| compound | symmetry | functional | energy of formation [eV per atom] |
|---|---|---|---|
| Na2LaY3 | I4/mmm | ML-r2SCANh | 0.1 |
| Mg$_3$IS$_4$ | Cmmm | ML-r2SCAN+rVV10 | -1.1 |
| TlSnBr$_3$ | Cm | ML-r2SCAN+rVV10 | -0.8 |
| AgLiCa$_2$Lu$_2$Si$_2$O$_8$F$_4$ | I4$_1$/acd | ML-PBE0 | -3.2 |